Machine-learning estimates, not calculations

At the ML-predicted r2SCAN meta-GGA level, migration of the vanadium interstitial in Sc2O3 (scandium oxide) (space group No. 206) (bixbyite, singly positive) shows a migration barrier of 2.03 eV. At the ML-estimated r2SCAN level, interstitial Ta carrying total charge +3 in ZrO2 (tetragonal) shows a migration energy of 2.15 eV. At the surrogate r2SCAN level, N migration by the interstitial mechanism in Ga2O3 (space group C2/m) (β-phase, charge -1) shows a migration barrier of 1.16 eV. According to ML-predicted DFT-r2SCAN, vanadium migration by the interstitial mechanism in GeO2 (space group P42/mnm) (rutile, charge +4) has a migration barrier of 0.88 eV. According to surrogate r2SCAN, B in interstitial configuration with charge -1 in Y2O3 (space group Ia-3) (bixbyite) has a migration enthalpy of 1.85 eV. According to ML-estimated r2SCAN, vacancy-mediated W_Be (V_Be partner) in the 0 charge state in wurtzite BeO has a migration barrier of 2.8 eV. According to estimated r2SCAN, Y in interstitial configuration in the +3 charge state in AlN (wurtzite) has a diffusion barrier of 1.61 eV. At the estimated r2SCAN level, interstitial sulfur diffusion in ZnSe (space group F-43m) (zinc-blende, charge 0) shows an energy barrier for diffusion (excluding formation) of 0.65 eV. At the estimated r2SCAN level, the Au interstitial in the 0 charge state in silicon shows a long-range migration barrier of 0.31 eV. At the ML-predicted HSE06 level, diffusing Si interstitials with charge +2 in Cu2O (cuprite) shows a migration barrier of 0.84 eV. At the ML-estimated r2SCAN level, the -2 state of substitutional Mg on the Zn sublattice diffusing with a Zn vacancy in zinc-blende ZnTe shows a hopping barrier for long-range diffusion of 1.28 eV. According to estimated r2SCAN, I migration by the vacancy mechanism in SiC (space group P63mc) (4H, on Si's site, paired with a vacancy of Si, charge -2) has a migration barrier of 3.9 eV. At the ML-r2SCAN level, Mn on interstitial sites with charge 0 in litharge-type SnO shows a diffusion barrier of 0.61 eV. According to surrogate r2SCAN, mobile interstitial Cr [+3] in LaAlO3 (space group R-3c) (rhombohedral) has an activation energy for migration of 1.91 eV. According to ML-r2SCAN, diffusing Mn interstitials in charge state +2 in CdTe (zinc-blende) has a long-range migration barrier of 0.54 eV. According to ML-predicted r2SCAN, interstitially diffusing Sb in charge state -1 in CaF2 (space group Fm-3m) (fluorite-type) has a long-range migration barrier of 0.71 eV. According to surrogate r2SCAN, Si-site Ni with an adjacent Si vacancy in TiSi2 (space group Fddd) (C54) has a hopping barrier for long-range diffusion of 1.17 eV. At the ML-r2SCAN level, Hf substituting Ni and migrating via a Ni vacancy in Ni (space group Fm-3m) (fcc) shows a migration barrier of 1.36 eV. At the estimated HSE06 level, Nb on the Al site paired with a Al vacancy [-1] in Al2O3 (corundum) shows a diffusion barrier of 2.73 eV. At the estimated r2SCAN level, Mn migration by the interstitial mechanism in SnO2 (space group P42/mnm) (rutile, charge 0) shows a migration barrier of 0.3 eV. According to ML-estimated r2SCAN, the Cl_C-V_C pair in rock-salt TiC has a rate-limiting migration barrier of 3.83 eV. According to surrogate r2SCAN, interstitial Ti atoms, q = +1 in MgO (rock-salt) has a migration barrier of 1.01 eV. According to ML-predicted r2SCAN, Re migration by the interstitial mechanism in BN (space group F-43m) (zinc-blende, charge +1) has a hopping barrier for long-range diffusion of 2.12 eV. According to ML-predicted r2SCAN, Zr_i with charge +4 in AlAs (space group F-43m) (zinc-blende) has a migration barrier of 1.94 eV.